Estimates for ideal, clean interfaces

When a cubic Cu3Au (100)/tetragonal TaMoN (001) junction is calculated with ML-r2SCAN+rVV10, the work of separation is 2.1 J/m².
When a trigonal Ce2N2Se (01-11)/trigonal BaMg2Sb2 (10-11) junction is calculated with ML-r2SCAN+rVV10, the work of separation is 0.8 J/m².
We ran ML-r2SCAN+rVV10 on a β-Mn-type Mo3Al2C (100)/tetragonal BaS3 (001) junction (remark: this method failed a lab check: work of separation) and found that its work of separation is 2.7 J/m².
We ran ML-r2SCAN+rVV10 on a 3C-Ag (100)/orthorhombic CaCl2 (110) junction (remark: this method failed a lab check: work of separation) and found that its work of separation is 0.4 J/m².
When a cubic YSe (100)/cubic BaS (100) junction is calculated with ML-r2SCAN+rVV10 (remark: this method failed a lab check: work of separation), the work of separation is 0.4 J/m².
We ran ML-r2SCAN+rVV10 on a film of Al (001) on HfO2 (100) (polar orthorhombic hafnia type) (remark: this method failed a lab check: a work of adhesion's change between two substrates) and found that its work of separation is 1.1 J/m².
We ran ML-r2SCAN+rVV10 on a 3C-Ag (110)/hexagonal NiSb (0001) junction and found that its work of separation is 2.3 J/m².
When a tetragonal Pt3Ge (112)/tetragonal NbTe4 (110) junction is calculated with ML-r2SCAN+rVV10, the work of separation is 1.5 J/m².
We ran ML-r2SCAN+rVV10 on a NaCl-type TbAs (100)/cubic YSe (100) junction and found that its work of separation is 1.5 J/m².
When P21/c NdPO4(001) on Fm-3m HfO2(111) is calculated with ML-r2SCAN+rVV10, the work of separation is 1.3 J/m².
When Pm-3m CuAu3(110) on P21/m HfTe3(001) is calculated with ML-r2SCAN+rVV10, the work of separation is 1.3 J/m².
We ran ML-r2SCAN+rVV10 on a hexagonal Ti2GaC (0001)/tetragonal YB4 (100) junction and found that its work of separation is 3.1 J/m².
We ran ML-r2SCAN+rVV10 on a cubic V3Si (110)/cubic LaRh2 (110) junction and found that its work of separation is 4.7 J/m².
We ran ML-r2SCAN+rVV10 on a cubic TiRu (110)/pyrochlore Bi2Ru2O7 (100) junction and found that its work of separation is 3.7 J/m².
When Fm-3m PtSn2(111) on P63/mmc Co(0001) is calculated with ML-r2SCAN+rVV10, the work of separation is 2.1 J/m².
We ran ML-r2SCAN+rVV10 on a face-centered cubic Th (100)/cubic Ta3Al2C (100) junction and found that its work of separation is 3.6 J/m².
We ran ML-r2SCAN+rVV10 on a pyrite-type PdSb2 (100)/cubic LaP (100) junction (remark: this method failed a lab check: work of separation) and found that its work of separation is 1 J/m².
When a PbFCl-type LaSF (001)/antifluorite K2Te (111) junction is calculated with ML-r2SCAN+rVV10, the work of separation is 0.2 J/m².
When a cubic Ir (100)/rhombohedral As (0001) junction is calculated with ML-r2SCAN+rVV10, the work of separation is 2.8 J/m².
We ran ML-r2SCAN+rVV10 on R-3m B13C2(01-12) on Pm-3m PrHg(100) and found that its work of separation is 4 J/m².
When I4/mmm HfH2(101) on C2/m BiS2(110) is calculated with ML-r2SCAN+rVV10 (remark: this method failed a lab check: work of separation), the work of separation is 1.6 J/m².
When an orthorhombic PtO2 (010)/orthorhombic SrSnO3 (001) junction is calculated with ML-r2SCAN+rVV10, the work of separation is 3 J/m².
We ran ML-r2SCAN+rVV10 on an orthorhombic ScAlN2 (110) [wurtzite (10-10)]/cubic perovskite RbGeI3 (110) junction and found that its work of separation is 1.2 J/m².
We ran ML-r2SCAN+rVV10 on a film of La (111) on orthorhombic perovskite-type NaTaO3 (120) (remark: this method failed a lab check: a work of adhesion's change between two substrates) and found that its work of separation is 1.7 J/m².